Surrogate-model predictions

Within ML-estimated HSE06 hybrid DFT, the Be_{Si}–Crᵢ pair in Si is found to have a complex binding energy ((Be_{Si}-Crᵢ)¹⁻ from Be_{Si}²⁻ + Crᵢ¹⁺, isolated defects minus complex) of 1.13 eV.
Within surrogate HSE06 hybrid DFT, the Y_{Al}–V_{O} pair in rhombohedral perovskite LaAlO₃ is found to have a complex binding energy ((Y_{Al}-V_{O})¹⁺ from Y_{Al}⁰ + V_{O}¹⁺, isolated defects minus complex) of 0.49 eV.
The Be_{Si}–Nᵢ pair in 4H-SiC (P6₃mc, no. 186) was studied in ML-estimated HSE06 hybrid DFT, where its complex binding energy (neutral pair from neutral constituents, isolated defects minus complex) equals 3.46 eV.
The B_{W}–B_{W} pair in tungstenite (WS₂) (P6₃/mmc, no. 194) was studied in estimated HSE06 hybrid DFT, where its complex binding energy (Fermi level at the valence band maximum, isolated defects minus complex) equals 0.81 eV.
N on Ge's site next to interstitial Na in zinc-blende SiGe (F-43m) (an ordered alloy) was studied in estimated HSE06 hybrid DFT, where its complex binding energy (Fermi level in the middle of the gap, isolated defects minus complex) equals 0.75 eV.
Within ML-predicted HSE06 hybrid DFT, the Be_{Al}–Sn_{Al} pair in AlN (aluminum nitride) is found to have a complex binding energy ((Be_{Al}-Sn_{Al})¹⁺ from Be_{Al}⁰ + Sn_{Al}¹⁺, isolated defects minus complex) of 0.14 eV.
The Mo_{Ge}–Kᵢ pair in rutile GeO₂ was studied in ML-estimated HSE06 hybrid DFT, where its complex binding energy (Fermi level in the middle of the gap, isolated defects minus complex) equals -0.57 eV.
Within ML-predicted HSE06 hybrid DFT, In on B's site next to interstitial Ni in h-BN (P63/mmc) is found to have a complex binding energy ((In_{B}-Niᵢ)⁰ from In_{B}⁰ + Niᵢ⁰, isolated defects minus complex) of 1.1 eV.
Within surrogate HSE06 hybrid DFT, the Mn_{Mg}–Sc_{Mg} pair in MgO (magnesium oxide) is found to have a complex binding energy (neutral pair from neutral constituents, isolated defects minus complex) of 1.18 eV.
Ca on Zr's site next to P on O's site in HfZrO4 (Pc) (an ordered alloy) was studied in ML-estimated HSE06 hybrid DFT, where its complex binding energy ((Ca_{Zr}-P_{O})³⁺ from Ca_{Zr}²⁻ + P_{O}⁵⁺, isolated defects minus complex) equals 2.36 eV.
Al on Zr's site next to interstitial Be in monoclinic ZrO2 (P21/c) was studied in surrogate HSE06 hybrid DFT, where its complex binding energy ((Al_{Zr}-Beᵢ)¹⁻ from Al_{Zr}¹⁻ + Beᵢ⁰, isolated defects minus complex) equals 0.76 eV.
The Si_{Se}–Ta_{W} pair in 2H-WSe₂ was studied in ML-predicted HSE06 hybrid DFT, where its complex binding energy (Fermi level at the valence band maximum, isolated defects minus complex) equals 0.2 eV.
The V_{O}–Naᵢ pair in InGaZnO₄ (indium gallium zinc oxide) (P2/m, no. 10) (an ordered alloy) was studied in ML-HSE06 hybrid DFT, where its complex binding energy ((V_{O}-Naᵢ)³⁺ from V_{O}²⁺ + Naᵢ¹⁺, isolated defects minus complex) equals -0.52 eV.
Si on Ti's site next to interstitial C in anatase TiO2 (I41/amd) was studied in ML-estimated HSE06 hybrid DFT, where its complex binding energy ((Si_{Ti}-Cᵢ)²⁺ from Si_{Ti}⁰ + Cᵢ²⁺, isolated defects minus complex) equals 1.13 eV.
Y on Sn's site next to interstitial C in rutile SnO2 (P42/mnm) was studied in estimated HSE06 hybrid DFT, where its complex binding energy ((Y_{Sn}-Cᵢ)³⁺ from Y_{Sn}¹⁻ + Cᵢ⁴⁺, isolated defects minus complex) equals 2.63 eV.
Within estimated HSE06 hybrid DFT, the F_{O}–Naᵢ pair in HfO₂ (hafnium oxide) (Pca2₁, no. 29) is found to have a complex binding energy ((F_{O}-Naᵢ)⁰ from F_{O}¹⁻ + Naᵢ¹⁺, isolated defects minus complex) of 0.57 eV.
Mg on Si's site next to interstitial Na in α-quartz SiO2 (P3221) was studied in surrogate HSE06 hybrid DFT, where its complex binding energy (neutral pair from neutral constituents, isolated defects minus complex) equals 6.93 eV.
Zr on Si's site next to interstitial H in β-Si3N4 (P63/m) was studied in ML-predicted HSE06 hybrid DFT, where its complex binding energy ((Zr_{Si}-Hᵢ)²⁻ from Zr_{Si}¹⁻ + Hᵢ¹⁻, isolated defects minus complex) equals 0.25 eV.
Within ML-HSE06 hybrid DFT, the C_{Ga}–S_{O} pair in β-Ga₂O₃ is found to have a complex binding energy ((C_{Ga}-S_{O})³⁺ from C_{Ga}¹⁺ + S_{O}²⁺, isolated defects minus complex) of 0.94 eV.
Within ML-estimated HSE06 hybrid DFT, a vacancy of Al next to interstitial vanadium (V, which isn't a vacancy) in zinc-blende AlAs (F-43m) is found to have a complex binding energy (neutral pair from neutral constituents, isolated defects minus complex) of 3.28 eV.
The Mg_{Sc}–Te_{O} pair in bixbyite Sc₂O₃ was studied in surrogate HSE06 hybrid DFT, where its complex binding energy (Fermi level at the conduction band minimum, isolated defects minus complex) equals 0.5 eV.
Within ML-estimated HSE06 hybrid DFT, the C_{O}–Cd_{In} pair in bixbyite In₂O₃ (Ia3̄, no. 206) is found to have a complex binding energy ((C_{O}-Cd_{In})⁵⁺ from C_{O}⁶⁺ + Cd_{In}¹⁻, isolated defects minus complex) of 3.37 eV.
The Ag_{Cd}–Oᵢ pair in CdTe (cadmium telluride) was studied in surrogate HSE06 hybrid DFT, where its complex binding energy (neutral pair from neutral constituents, isolated defects minus complex) equals 0.27 eV.
A pair made of a vacant zinc site and a boron atom occupying a zinc lattice site in zincblende zinc sulfide (F-43m) was studied in estimated HSE06 hybrid DFT, where its complex binding energy ((B_{Zn}-V_{Zn})¹⁺ from B_{Zn}¹⁺ + V_{Zn}⁰, isolated defects minus complex) equals 0.52 eV.